Machine-learning estimates, not calculations

hcp Ru, Cu_Ru–V_Ru complex; surrogate r2SCAN; energy barrier for diffusion (excluding formation) 2.09 eV